tetragonal ZnCo₂Ge₃ (P4/mmm)
functional: ML-r2SCAN
magnetisation: 0.021 T

tetragonal MnTiLu₂Si₂ (P4̄m2)
functional: ML-r2SCAN
colour CIELAB (L*): 74.5

Sc3As2Te (P63/mmc)
functional: ML-r2SCAN
highest plasma frequency: 3.69 eV

Rh3Se2 (C2/c)
functional: ML-r2SCAN
states at the Fermi level: 0.536 per eV per atom

tetragonal Al₇Mg₆O₁₆F (I4̄2d)
functional: ML-r2SCAN
gap slope with pressure: 39 meV/GPa

tetragonal GaY₂AsS₄ (I4̄)
functional: ML-r2SCAN+rVV10
cohesive energy with spin-orbit coupling: 4.84 eV/atom

Mg4AgIn3 (Pmma)
functional: ML-r2SCAN
interband ε2 (1.5 eV): 28.0

tetragonal NbHf₂Si₂ (P4/mbm)
functional: ML-r2SCAN
resistivity times mean free path along best axis: 17.4 ×10⁻¹⁶ Ω m²

(010) orthorhombic VIrO₄ surface (Cmcm)
functional: ML-r2SCAN+U
estimated gap at face: 0.14 eV

hexagonal Au₂PtCa₃Si₃ (P6̄2m)
functional: ML-r2SCAN
formation energy with spin-orbit coupling: -0.77 eV/atom

U4Co7B6 (Im-3m)
functional: ML-r2SCAN
elastic constant (C11): 318 GPa

triclinic Os₂NaO₆ (P1̄)
functional: ML-r2SCAN
Debye temperature: 428 K

Hf7Mg8In17Au2 (Immm)
functional: ML-r2SCAN
permittivity at 633 nm (ε1): -3.0

cubic Ba₄Si₂₃ (Pm3̄n)
functional: ML-r2SCAN+rVV10
states at Fermi level: 0.471 per eV per atom

monoclinic CoCr₃Br₉Cl₃ (P2/m)
functional: ML-r2SCAN+U+rVV10
lead of parallel spins over the best other order: -3 meV per magnetic atom

triclinic NbTi₆MgC₂N₆ (P1)
functional: ML-r2SCAN
elastic constant (C33): 515 GPa